Q: What does ML-DFT (r2SCAN) give for amorphous Al41S40Ta19 oxynitride with 29% N (remark: a learned potential made the glass)?
A: The formation energy is -2.2 eV/atom.

Q: What does ML-DFT (r2SCAN) give for Al<sub>9</sub>V<sub>2</sub>Bi<sub>3</sub>P<sub>6</sub>O<sub>38</sub> in P-1?
A: The static permittivity is 12.

Task: estimate the ML-DFT (r2SCAN) result for TaVB<sub>3</sub>(131) surface in Cmcm.
Answer: work function 4.5 eV

Q: What does ML-r2SCAN+rVV10 give for Be<sub>3</sub>H<sub>4</sub>C<sub>14</sub>S<sub>14</sub>N<sub>14</sub> in P-4m2?
A: The mean electron mass is 4 m_e.

Task: estimate the ML-DFT (r2SCAN) result for Zn<sub>35</sub>MoO<sub>36</sub>(0001) surface in P3m1.
Answer: surface energy 1.1 J/m2

Task: estimate the ML-DD-RSH-CAM result for N on Te's site in Ag3NbSe2Te2 in Cmm2 (remark: further charges may be stable).
Answer: transition level above valence band (0/-1) 0.4 eV

Task: estimate the ML-hybrid DFT (HSE06) result for Y<sub>4</sub>MnZn<sub>3</sub>As<sub>2</sub>S<sub>7</sub> in P2/m.
Answer: predicted band gap 1.4 eV

Q: What does ML-DFT (r2SCAN) give for the (001) surface of CsLa3Ni8Ge8 in P4/mmm?
A: The surface energy is 0.3 J/m2.

Task: estimate the ML-HSEsol result for Rb<sub>2</sub>Hf<sub>3</sub>Ag<sub>6</sub>Te<sub>6</sub>Se<sub>5</sub> in P1.
Answer: static permittivity 10

Q: What does ML-DFT (r2SCAN) give for amorphous Si75Zn14Ge11 oxide (remark: a learned potential made the glass)?
A: The static dielectric constant is 4.8.

Q: What does ML-r2SCAN+rVV10 give for amorphous Sb8Se69Te23 (remark: a learned potential made the glass)?
A: The Young's modulus is 15 GPa.

Task: estimate the ML-DFT (r2SCAN) result for NbN on AlN(0001).
Answer: interface energy 0.0 J/m²